Approximate values: calculated results with some random noise added.

For the ΔE_seg (GaAs bulk → interface) of N in place of As at the interface of Al0.25Ga0.75As on GaAs(001) (1.56×10¹⁴ per cm²), approximate r2SCAN yields about -0.39 eV.
The approximate r²SCAN+rVV10 with HSE06 band edges number for the CBO (top layer − the bottom layer) of monolayer MgBr2 stacked on monolayer WSe2 is about 1.7 eV.
According to approximate HSE06, the 3D migration barrier for Cl migration by the interstitial mechanism in GaAs (F-43m, zinc-blende, charge -1) equals 1.0 eV.
In the approximate r2SCAN description of a complex of Cl at the O position and N at the O position (ClO–NO) in monoclinic zirconia (#14), the metastable ε(+4/+3) − Ev is 0.71 eV.
